Estimates for ideal, clean interfaces

cubic niobium carbide (100) grown on rhombohedral barium hexafluorogermanate (01-12) by ML-r2SCAN+rVV10 (remark: this method failed a lab check: work of separation) => interface separation energy 0.8 J/m^2
orthorhombic IrGe (011) grown on tetragonal tantalum dioxide (101) by ML-r2SCAN+rVV10 => interface separation energy 2 J/m^2
cubic indium phosphide (110) grown on cubic rubidium telluride (111) by ML-r2SCAN+rVV10 => interface separation energy 0.2 J/m^2
Fd-3m LiGa(110) on R-3m KErTe2(10-14) by ML-r2SCAN+rVV10 (remark: this method failed a lab check: work of separation) => interface separation energy 0.7 J/m^2
cubic ScPt3 (100) grown on tetragonal lead titanate (100) by ML-r2SCAN+rVV10 (remark: this method failed a lab check: work of separation) => interface separation energy 2.5 J/m^2
orthorhombic zirconium disilicide (021) grown on hexagonal lutetium (10-10) by ML-r2SCAN+rVV10 => interface separation energy 3.5 J/m^2
hexagonal chromium aluminum carbide (0001) grown on cubic rubidium calcium fluoride (100) by ML-r2SCAN+rVV10 (remark: this method failed a lab check: work of separation) => interface separation energy 0.6 J/m^2
hexagonal Pt2B (0001) grown on cubic LaMg3 (111) by ML-r2SCAN+rVV10 => interface separation energy 3.3 J/m^2
orthorhombic copper diselenide (010) grown on titanium dioxide (101) (I4_1/amd) by ML-r2SCAN+rVV10 (remark: this method failed a lab check: work of separation) => interface separation energy 0.4 J/m^2
orthorhombic nickel germanide (001) grown on rhombohedral copper gallium oxide (11-20) by ML-r2SCAN+rVV10 (remark: this method failed a lab check: work of separation) => interface separation energy 1.4 J/m^2
Pm-3m TiRu(111) on Im-3m K(111) by ML-r2SCAN+rVV10 => interface separation energy 1.4 J/m^2
Ta-terminated CuAl2-type ditantalum boride (001) covered by CuPd (110) by ML-r2SCAN+rVV10 (remark: this method has passed no lab check, and failed one on pairs that react) => work of interfacial separation per unit area 4.7 J/m^2
P4/mmm SrNb4O6(001) on P4/nmm LaOF(101) by ML-r2SCAN+rVV10 (remark: this method failed a lab check: work of separation) => interface separation energy 1 J/m^2
C2/m AlWO4(20-1) on F-43m NbFeSb(110) by ML-r2SCAN+rVV10 => interface separation energy 1.1 J/m^2
P4/mcc NbTe4(110) on R-3c LaCuO3(10-14) by ML-r2SCAN+rVV10 => interface separation energy 0.6 J/m^2
Im-3m V(110) on I41md NbP(101) by ML-r2SCAN+rVV10 => interface separation energy 5 J/m^2
tetragonal lanthanum oxyfluoride (100) grown on cubic lead sulfide (110) by ML-r2SCAN+rVV10 => interface separation energy 0.9 J/m^2
Fd-3m TiW(111) [bcc (111)] on P4/mmm TaRu(101) by ML-r2SCAN+rVV10 => interface separation energy 4.4 J/m^2
Sr-terminated cubic perovskite-type strontium molybdate(IV) (001) covered by platinum (001) by ML-r2SCAN+rVV10 (remark: this method has passed no lab check, and failed one on pairs that react) => work of interfacial separation per unit area 2 J/m^2
Pnma CoB(001) on R-3m TlBiTe2(0001) by ML-r2SCAN+rVV10 (remark: this method failed a lab check: work of separation) => interface separation energy 0.9 J/m^2
tetragonal Hf3Ge (110) grown on cubic nickel disilicide (110) by ML-r2SCAN+rVV10 => interface separation energy 3.8 J/m^2
cubic ThRh3 (100) grown on cubic niobium (111) by ML-r2SCAN+rVV10 => interface separation energy 5.6 J/m^2
Fm-3m VN(100) on P6/mmm BaAg5(0001) by ML-r2SCAN+rVV10 => interface separation energy 1.3 J/m^2
hexagonal Hf5Ge3 (10-10) grown on cubic aluminum phosphide (110) by ML-r2SCAN+rVV10 (remark: this method failed a lab check: work of separation) => interface separation energy 2.6 J/m^2
hexagonal chromium aluminum carbide (0001) grown on cubic FeNi3 (110) by ML-r2SCAN+rVV10 => interface separation energy 5.4 J/m^2
cubic LaMg3 (111) grown on cubic iridium (100) by ML-r2SCAN+rVV10 => interface separation energy 4.4 J/m^2
cubic YAg (100) grown on hexagonal molybdenum ditelluride (0001) by ML-r2SCAN+rVV10 (remark: this method failed a lab check: work of separation) => interface separation energy 1.5 J/m^2
trigonal titanium ditelluride (0001) grown on cubic rubidium chloride (100) by ML-r2SCAN+rVV10 (remark: this method failed a lab check: work of separation) => interface separation energy 0.2 J/m^2
cubic potassium chloride (100) grown on orthorhombic TcP3 (100) by ML-r2SCAN+rVV10 => interface separation energy 0.3 J/m^2
Pm-3m YPt3(100) on P63/mmc NiSb(0001) by ML-r2SCAN+rVV10 => interface separation energy 3.5 J/m^2
hexagonal YCuO2 (11-22) grown on monoclinic lithium orthotantalate (001) by ML-r2SCAN+rVV10 => interface separation energy 1.4 J/m^2
orthorhombic tantalum monoboride (111) grown on cubic strontium oxide (100) by ML-r2SCAN+rVV10 (remark: this method failed a lab check: work of separation) => interface separation energy 1.4 J/m^2